However they are worded, all statements below give machine-learned estimates of the named method's results, not calculations or measurements. Some random noise has been added.

The predicted pairing energy (isolated neutral defects minus neutral pair, positive if bound) for GaAs (F-43m) containing Cl occupying one As site and interstitial Pt as nearest neighbours, using ML-predicted HSE06, is 1.1 eV.
Method: ML-predicted HSE06; property: binding energy (neutral pair relative to its separate neutral parts, positive if bound); structure: a single Se atom replacing Ge next to the Fe_Ge substitutional defect in SiGe (F-43m); value: 1.7 eV.
According to ML-predicted HSE06, the binding energy (cost of moving the two defects far apart, all species neutral) for the nearest-neighbour pair of Sr on a host lattice site and substitutional O on the Si site in silicon equals 3.8 eV.
For reference, the ML-predicted HSE06 binding energy (drop in energy from two distant neutral defects to one neutral pair) for Ga substituting for Si paired with one B atom in an interstitial position at nearest-neighbour distance in 4H-SiC is about 3.4 eV.
The predicted trap binding energy (last interstitial only, all species neutral, positive if trapped) for the defect in silicon made by adding Nb at an interstitial site to a vacancy whose nearest neighbours include two Bi, using ML-predicted HSE06, is about 2.2 eV.
Going by ML-predicted HSE06, the pairwise binding energy for interstitial C and the Li_i defect in adjacent positions in the Cu2O (Pn-3m) lattice (remark: all defects neutral) should be about 1.9 eV.
Applied to the Ag(111)/B-ended HfB2(0001) (aluminium diboride structure) interface after the addition of an amount of H equivalent to 0.56 ML (remark: this method has passed no lab check, and failed one on pairs that react), ML-predicted r2SCAN+rVV10 gives the work of adhesion (energy per area to part the interface into relaxed surfaces, leaving the impurity where the energy is lower) as about 1.46 J/m2.
For the minimum segregation energy (interface minus semiconductor interior, at the most favourable site) of Te on a host lattice site at the buried interface of LaIr2 (relaxed from COD 2310884)-covered Ge(001) (remark: an idealized interface), ML-predicted r2SCAN yields about -2.5 eV.
According to ML-predicted HSE06, the neutral-state binding energy for Li at an interstitial site and the Mn interstitial in adjacent positions in the cubic BN lattice equals about 1.8 eV.
We report the ML-predicted r2SCAN energy of segregation (dopant at the optimal interface site minus dopant in the semiconductor) for Zn at an interstitial site located at the Ge(110)/Co (hcp) boundary (remark: an idealized interface) as about -3.0 eV.
Note on In on the Si sublattice at the boundary between Si(111) and a film of TaN (rock salt) (remark: an idealized interface): segregation energy (energy change on moving the dopant from inside the semiconductor to its most stable interface site) with ML-predicted r2SCAN is -1.2 eV.
Next is the Ta(110)/CaF2(111) (fluorite structure) interface with 3.1 atoms/nm² of B (remark: this method failed a lab check: a work of adhesion's change between two substrates), where ML-predicted r2SCAN+rVV10 puts the relaxed separation energy per unit area at 0.6 J/m2.
The ML-predicted HSE06 data give the total binding energy for a cluster of two Sb and one Al substituted next to a vacancy in Si (remark: all defects neutral) as 4.39 eV.
In ML-predicted r2SCAN, the dopant segregation energy associated with the NbSi2/SiGe(001) heterointerface hosting one Co atom in an interstitial position (remark: an idealized interface) is -3.2 eV.
Question: For Bi at a site normally held by Ge at the interface of Ge(001) with an overlayer of Rh (remark: an idealized interface), what is the solute segregation energy (energy with the dopant at its preferred interface site less that with it in the semiconductor) in ML-predicted r2SCAN? Answer: -1.1 eV.
As for RuAl(110) deposited over 5.3 Cl atoms per square nanometre on Mg-ended KMgF3(001) (cubic perovskite structure) (remark: this method failed a lab check: a work of adhesion's change between two substrates), the interfacial work of separation (both surfaces relaxed, impurity retained by the one that binds it more strongly) with ML-predicted r2SCAN+rVV10 comes out at about 0.33 J/m².
This section concerns silicon with a substitutional S atom sitting right next to interstitial N, whose pair dissociation energy (energy needed to split the neutral pair into isolated neutral defects) in ML-predicted HSE06 is about 1.3 eV.
